Estimated by a model fitted to DFT

| crystal | space group | system | functional | remark | result |
|---|---|---|---|---|---|
| 4H-SiC | - | substitutional vanadium impurity at the Si site neighboring a substitutional Ta impurity at the C site | surrogate HSE06 | - | binding energy (positive if they attract) (Ta_C(+2) + vanadium_Si(+1) → Ta_C–vanadium_Si(+3)) 0.44 eV |
| monoclinic HfO₂ | - | Cu interstitial defect neighboring a Cu interstitial defect | ML-estimated HSE06 | shallow levels aren't counted | transition level below conduction band (0/-2) 0.56 eV |
| monoclinic ZrO₂ | No. 14 | O self-interstitial neighboring a substitutional N impurity at the O site | ML-predicted HSE06 | - | binding energy (positive if they attract) (N_O(+4) + O_i(+2) → N_O–O_i(+6)) 0.9 eV |
| α-Al₂O₃ | No. 167 | O vacancy neighboring a substitutional Br impurity at the O site | ML-HSE06 | shallow levels aren't counted | transition level above valence band (+2/+1) 3.48 eV |